Surrogate-model predictions

* 2H-tungsten(IV) selenide, substitutional F impurity at the Se site next to a substitutional Ta impurity at the W site: ML-HSE06 hybrid DFT binding energy (positive if they attract) (F_Se(0) + Ta_W(-1) → F_Se–Ta_W(-1)) 0.47 eV
* α-Al2O3 (space group R-3c), Zr on Al's site next to interstitial Fe: surrogate HSE06 hybrid DFT binding energy (positive if they attract) (Zr_Al(+1) + Fe_i(0) → Zr_Al–Fe_i(+1)) 0.83 eV